Estimates, from a fitted model

For each compound: ML-estimated thermal conductivity [W/mK]; ML-estimated incompressibility [GPa]; ML-estimated Debye temperature θ_D [K]; ML-estimated formation enthalpy [eV per atom]
KAg<sub>2</sub>Cl<sub>3</sub>: 0.395 25 163 -1.2
As<sub>0.9</sub>Au<sub>0.1</sub>F<sub>5</sub>: 1.67 11 183 -2.1
Ag3BiS4: 0.381 45 157 -0.17
KAu<sub>2</sub>As: 1.17 30 138 -0.31
SiGe12Bi6Te21S2: 0.63 34 172 -0.24
RhP<sub>0.3</sub>As<sub>1.7</sub>: 12.3 160 427 -0.51
KAgS: 1.07 33 224 -0.79
Ga<sub>1.99</sub>Cu<sub>0.02</sub>Se<sub>2.98</sub>: 2.18 45 242 -0.8
KAs<sub>5</sub>CoH<sub>16</sub>O<sub>22</sub>: 1.72 32 357 -1.3
Nb<sub>2</sub>PdO<sub>6</sub>: 5.00 160 442 -2.4
HgY<sub>2</sub>S<sub>4</sub>: 1.89 73 229 -1.8
ZnCd<sub>2</sub>As<sub>2</sub>: 1.41 59 201 -0.18
BaSb3: 1.38 31 172 -0.62
Mg<sub>2</sub>Si<sub>0.3</sub>Ge<sub>0.7</sub>: 3.88 54 498 -0.33
LuB2O4F: 4.06 140 525 -3.3
Y<sub>8</sub>TlSn<sub>2</sub>AsS<sub>10</sub>: 1.62 63 274 -1.9
Y3NbSe7: 0.83 63 251 -1.7
NiGeN: 15.1 160 472 -0.10
SbTiZr: 16.3 110 283 -0.77
Ca<sub>2.958</sub>Mn<sub>0.0027</sub>Ba<sub>0.0003</sub>Fe<sub>0.099</sub>Al<sub>1.94</sub>Si<sub>3</sub>O<sub>12</sub>: 7.2 170 822 -3.4
Ca<sub>4</sub>La<sub>3</sub>RhO<sub>10</sub>: 1.60 120 418 -3.2
SrGeGa2S6: 1.01 44 285 -1.1
O<sub>12</sub>Tm<sub>3</sub>Y<sub>5</sub>: 7.1 150 439 -3.9
Fddd Ge<sub>2</sub>Ir: 11.5 170 276 -0.32